Compound; Space group; Case; Method; Remark; Transition level above valence band (0/-1) [eV]
Au₂BaO₄; I4₁/a; N-for-O substitution; ML-HSE06; further charges may be stable; 2.44
Bi₂Ca₂O₇; Imma; Li-for-Ca substitution; ML-DD-RSH-CAM; further charges may be stable; 1.81
AlBN₂; I-42d; Zn-for-Al substitution; ML-HSE06; further charges may be stable; 0.60
F₆NaTl₃; Fm-3m; Tl-on-F antisite defect; ML-r²SCAN with HSE06 band edges; further charges may be stable; 3.22
F₆PTl; R-3m; N-for-P substitution; ML-r²SCAN with HSE06 band edges; further charges may be stable; 3.22
RbGaCr2O8; C2/m; Hg on Ga's site; ML-DD-RSH-CAM; further charges may be stable; 2.77
MgTiN2; Pna21; Ti on Mg's site; ML-r²SCAN with HSE06 band edges; further charges may be stable; 3.50
AgScO2; R-3m; Co on Sc's site; ML-r²SCAN with HSE06 band edges; further charges may be stable; 1.61
Gd₂O₂Se₃V₂; R-3m; native O interstitial; ML-HSE06; further charges may be stable; 0.91
Ag2SiSe3; P21/c; N on Se's site; ML-HSE06; further charges may be stable; 0.10
As₄GeMg₃Rb₂; C222; Bi-for-Ge substitution; ML-HSE06; further charges may be stable; 1.05
F₄Zr; P2₁/c; Al-for-Zr substitution; ML-r²SCAN with HSE06 band edges; further charges may be stable; 2.76
Hf₃O₈Zr; P1; Nb-for-Zr substitution; ML-r²SCAN with HSE06 band edges; further charges may be stable; 4.24
AsBe₂P₃Si₂; C2; O-for-P substitution; ML-r²SCAN with HSE06 band edges; further charges may be stable; 1.40
Hf₄N₉RbTa₂; P-1; N-on-Ta antisite defect; ML-DD-RSH-CAM; further charges may be stable; 2.10
BiSc3S6; P21/m; S on Bi's site; ML-HSE06; further charges may be stable; 0.74
Bi₂SeTe₂; R-3m; Sb-for-Te substitution; ML-HSE06; further charges may be stable; 0.00
BeCu₂Se₄Sn; I-4; Cu-on-Be antisite defect; ML-HSE06; further charges may be stable; 0.27
Ca₂GaLu₃O₁₂Si₂; I4₁/acd; Ca-on-Ga antisite defect; ML-DD-RSH-CAM; further charges may be stable; 2.14
Be₂MgTe₃; Cc; Te-on-Be antisite defect; ML-r²SCAN+rVV10 with HSE06 band edges; further charges may be stable; 1.63
CoNa₃O₃; P-1; Na monovacancy; ML-r²SCAN with HSE06 band edges; further charges may be stable; 1.42
CdSe; F-43m; Se monovacancy; ML-HSE06; further charges may be stable; 1.87
BaF₇Ta; P2₁/c; Ta-on-F antisite defect; ML-r²SCAN with HSE06 band edges; further charges may be stable; 6.54
BaTiF6; R-3m; Al on Ti's site; ML-HSE06; further charges may be stable; 1.60
Ag₃AlS₃; P4₂/mnm; S monovacancy; ML-DD-RSH-CAM; further charges may be stable; 2.08
AsBa₂BiCa₂O; I4mm; Bi monovacancy; ML-HSE06; further charges may be stable; 1.42
BaGdSe₂SrTe₂; P-1; Ga-for-Te substitution; ML-r²SCAN+rVV10 with HSE06 band edges; further charges may be stable; 1.04
BaCu₂SnTe₄; Ama2; Ba monovacancy; ML-HSE06; further charges may be stable; 0.05
AsO₄Sb; P-1; O-on-Sb antisite defect; ML-r²SCAN+rVV10 with HSE06 band edges; further charges may be stable; 1.27
MgO₄Se; Cmcm; Li-for-Mg substitution; ML-r²SCAN with HSE06 band edges; further charges may be stable; 1.65
C₆H₄TlNO₃; P2₁/c; N monovacancy; ML-DD-RSH-CAM; further charges may be stable; 3.17
Ba₂HfO₄; I4/mmm; K-for-Ba substitution; ML-r²SCAN with HSE06 band edges; further charges may be stable; 0.80